ML estimates for materials that may not exist (not first-principles results):

Formula & Symmetry & Case & Functional & Remark & Transition level above valence band (0/-1) [eV] \\
\hline
TiZnSiAt2Ru2 & Cc & Mn-for-Ti substitution & ML-r2SCAN+rVV10 with HSE06 band edges & further charges may be stable & 0.4 \\
MnCd2Te3 & Imm2 & Te antisite on the Cd site & ML-r2SCAN with HSE06 band edges & further charges may be stable & 1.4 \\
LaAl3Te6 & P-62m & Mg on Al's site & ML-HSE06 hybrid DFT & further charges may be stable & 0.3 \\
CuZn2GaSe4 & I-42m & Li on Zn's site & ML-r2SCAN with HSE06 band edges & further charges may be stable & 0.1 \\
Zn3CaS4 & I-42m & Zr-for-S substitution & ML-r2SCAN+rVV10 with HSE06 band edges & further charges may be stable & 2.6 \\
Si35B15C23 & Cm & Mn on Si's site & ML-r2SCAN with HSE06 band edges & further charges may be stable & 0.9 \\
Mg2TePo & Cm & N-for-Te substitution & ML-HSE06 hybrid DFT & further charges may be stable & 0.2 \\
Na3SiS3 & P21/c & Fe-for-Si substitution & ML-r2SCAN+rVV10 with HSE06 band edges & further charges may be stable & 1.7 \\
FeTe2 & Pnnm & C on Te's site & ML-r2SCAN with HSE06 band edges & further charges may be stable & 0.6 \\
Ca5Sn2As6 & Pbam & Co on Sn's site & ML-r2SCAN+rVV10 with HSE06 band edges & further charges may be stable & 0.2 \\
Mo2Se3S & P3m1 & H on S's site & ML-r2SCAN+rVV10 with HSE06 band edges & further charges may be stable & 1.0 \\
W2Cd2Y3BaN9 & Cm & interstitial Y & ML-HSE06 hybrid DFT & further charges may be stable & 2.8 \\
HfTe3O8 & Ia-3 & N-for-Te substitution & ML-r2SCAN with HSE06 band edges & further charges may be stable & 1.7 \\
GaNaSb2 & P42/mnm & Co-for-Sb substitution & ML-HSE06 hybrid DFT & further charges may be stable & 0.2 \\
Bi2Ca6AsP & P21/c & Co-for-Ca substitution & ML-r2SCAN+rVV10 with HSE06 band edges & further charges may be stable & 1.1 \\
CoGe2Ir & P1 & Sb-for-Ge substitution & ML-HSE06 hybrid DFT & further charges may be stable & 0.6 \\
Rb3As & Fm-3m & Rb vacancy & ML-r2SCAN+rVV10 with HSE06 band edges & further charges may be stable & 0.3 \\
Ga2Al2As2O9 & Pbam & V on As's site & ML-HSE06 hybrid DFT & further charges may be stable & 3.9 \\
CuGePS & R3m & C-for-P substitution & ML-r2SCAN with HSE06 band edges & further charges may be stable & 0.0 \\
Ge3N4 & P63/m & N vacancy & ML-DD-RSH-CAM & further charges may be stable & 3.1 \\
Al2GaSb3 & Cc & Si-for-Ga substitution & ML-r2SCAN+rVV10 with HSE06 band edges & further charges may be stable & 1.4 \\
VK3O3S & P21/m & N-for-S substitution & ML-HSE06 hybrid DFT & further charges may be stable & 2.2 \\
Be2Ge2AsP3 & P-1 & Al on Ge's site & ML-DD-RSH-CAM & further charges may be stable & 0.0 \\
AgBaTeF & P1 & Te antisite on the F site & ML-HSE06 hybrid DFT & further charges may be stable & 0.5 \\
BiGa4In12P15 & P-4m2 & In antisite on the Ga site & ML-DD-RSH-CAM & further charges may be stable & 1.4 \\
ordered Ga0.5Al0.5Sb & P3m1 & Mg-for-Al substitution & ML-r2SCAN with HSE06 band edges & further charges may be stable & 0.0 \\
Cs2SnTeS2 & Imm2 & Te vacancy & ML-r2SCAN+rVV10 with HSE06 band edges & further charges may be stable & 2.3 \\
TaBiF8 & P21/m & interstitial Ta & ML-HSE06 hybrid DFT & further charges may be stable & 5.7 \\
PdSeO3 & C2/m & N-for-O substitution & ML-DD-RSH-CAM & further charges may be stable & 2.5 \\
Mg5Te2S2O & Cm & Pd-for-O substitution & ML-HSE06 hybrid DFT & further charges may be stable & 1.5 \\
SnZn2O4 & I-4 & Li-for-Zn substitution & ML-HSE06 hybrid DFT & further charges may be stable & 0.7 \\
AlLiNa2As2 & Cmce & C-for-As substitution & ML-HSE06 hybrid DFT & further charges may be stable & 0.5 \\